Approximate values from a learned model for possibly hypothetical materials (not simulated directly).

YAg(100) [Pm-3m]/BN(100) [F-43m] stack, coincidence cell 2 by ML-r2SCAN+rVV10 with HSE06 band edges (remark: this method failed a lab check) -> electron barrier 2.58 eV
Ho(10-10) [P6_3/mmc]/AlInAs2(100) [P-4m2] [zincblende (110)] stack by ML-r2SCAN+rVV10 with HSE06 band edges (remark: this method failed a lab check; 4f levels left out) -> electron barrier 0.49 eV
NiAl(110) [Pm-3m]/Ta2O5(110) [C2/c] stack, coincidence cell 3 by ML-r2SCAN+rVV10 with HSE06 band edges (remark: this method failed a lab check) -> electron barrier 1.17 eV
TiAl(001) [P4/mmm]/Nd2O2Se(0001) [P-3m1] stack by ML-r2SCAN+rVV10 with HSE06 band edges (remark: this method failed a lab check; 4f levels left out) -> electron barrier 0.46 eV
TbZn(110) [Pm-3m]/AlVO4(010) [P2/c] stack by ML-r2SCAN+rVV10 with HSE06 band edges (remark: this method failed a lab check; 4f levels left out) -> electron barrier 0.24 eV
Pt(111) [Fm-3m]/K2S(111) [Fm-3m] stack by ML-r2SCAN+rVV10 with HSE06 band edges (remark: this method failed a lab check) -> electron barrier 1.91 eV
ZrB2(10-11) [P6/mmm]/As2Se3(010) [P2_1/c] stack by ML-r2SCAN+rVV10 with HSE06 band edges (remark: this method failed a lab check) -> electron barrier 1.20 eV
Sb2Te(0001) [P-3m1]/CaAgAs(10-10) [P-62m] stack by ML-r2SCAN+rVV10 with HSE06 band edges (remark: this method failed a lab check) -> electron barrier 0.21 eV
Hf5Ge3(0001) [P6_3/mcm]/Ga2O3(100) [C2/m] stack by ML-r2SCAN+rVV10 with HSE06 band edges (remark: this method failed a lab check) -> electron barrier 0.03 eV
Ni(111) [Fm-3m]/B6As(01-12) [R-3m] stack by ML-r2SCAN+rVV10 with HSE06 band edges (remark: this method failed a lab check) -> electron barrier 1.52 eV
TiSi2(021) [Cmcm]/GeTe(100) [Fm-3m] stack by ML-r2SCAN+rVV10 with HSE06 band edges (remark: this method failed a lab check) -> electron barrier 0.43 eV
Cu(111) [Fm-3m]/CdZnTe2(001) [P-4m2] [zincblende (100)] stack by ML-r2SCAN+rVV10 with HSE06 band edges (remark: this method failed a lab check) -> electron barrier 0.73 eV
Pbcn FeAl3Si2(001) on R-3m Ba3Nb2O8(0001) by ML-r2SCAN+rVV10 with HSE06 band edges (remark: this method failed a lab check) -> electron barrier 0.79 eV
Im-3m Ta(110) on C2/m In2Ge2O7(111) by ML-r2SCAN+rVV10 with HSE06 band edges (remark: this method failed a lab check) -> electron barrier -0.13 eV
R-3c Ti2O3(0001) on P63/mmc BN(0001) by ML-r2SCAN+rVV10 with HSE06 band edges (remark: this method failed a lab check) -> electron barrier 1.42 eV
Al(100) [Fm-3m]/HfS2(0001) [P-3m1] stack by ML-r2SCAN+rVV10 with HSE06 band edges (remark: this method failed a lab check) -> electron barrier 0.21 eV